Surrogate-model predictions

[ML-estimated r2SCAN+rVV10] hexagonal CdBr₂(0001) with a tetragonal PrOCl(001) overlayer: work of separation W_sep = 0.2 J/m^2
[ML-estimated r2SCAN+rVV10] cubic Ag(100) with a hexagonal Y₅Ge₃(0001) overlayer: work of separation W_sep = 2.03 J/m^2
[ML-estimated r2SCAN+rVV10] SnO₂(110) covered by CuPd(110) (remark: this method failed a lab check: a work of adhesion's change between two substrates): work of separation W_sep = 1.64 J/m^2
[ML-estimated r2SCAN+rVV10] W(110) [Im3̄m] with a cubic VRh₃(110) overlayer: work of separation W_sep = 5.23 J/m^2
[ML-estimated r2SCAN+rVV10] orthorhombic Pt₂Ge₃(100) with a hexagonal Ti₂AlC(0001) overlayer: work of separation W_sep = 4.16 J/m^2
[ML-estimated r2SCAN+rVV10] P42/nmc HfO2(100) on I4/mmm KrF2(112): work of separation W_sep = 0.87 J/m^2
[ML-estimated r2SCAN+rVV10] Fm-3m TiN(100) on Fm-3m ThSe(100): work of separation W_sep = 1.23 J/m^2
[ML-estimated r2SCAN+rVV10] P63/mmc Cd(0001) on P63/mmc Pt2B(10-10): work of separation W_sep = 2.06 J/m^2
[ML-estimated r2SCAN+rVV10] cubic ScPd₃(110) with a cubic Y₂C₃(110) overlayer: work of separation W_sep = 3.36 J/m^2
[ML-estimated r2SCAN+rVV10] hexagonal AgCoO₂(0001) with a cubic YB₆(111) overlayer (remark: this method failed a lab check: work of separation): work of separation W_sep = 1.96 J/m^2
[ML-estimated r2SCAN+rVV10] Pm-3n W(111) on R-3m Sb2Te3(0001) (remark: this method failed a lab check: work of separation): work of separation W_sep = 3.02 J/m^2
[ML-estimated r2SCAN+rVV10] hexagonal TaB₂(0001) with a cubic ZrB₁₂(111) overlayer: work of separation W_sep = 7.3 J/m^2
[ML-estimated r2SCAN+rVV10] Cmcm YGe3(010) on I-42m Cu2HgSiTe4(001) (remark: this method failed a lab check: work of separation): work of separation W_sep = 1.73 J/m^2
[ML-estimated r2SCAN+rVV10] Fd-3m HfMo2(111) on P63/mmc Mo2GaC(0001): work of separation W_sep = 6.39 J/m^2
[ML-estimated r2SCAN+rVV10] cubic TmAu(111) with a tetragonal NbAs(001) overlayer: work of separation W_sep = 3.01 J/m^2
[ML-estimated r2SCAN+rVV10] P6/mmm La10Si8O3(10-10) on R-3c RhF3(01-12) (remark: this method failed a lab check: work of separation): work of separation W_sep = 3.27 J/m^2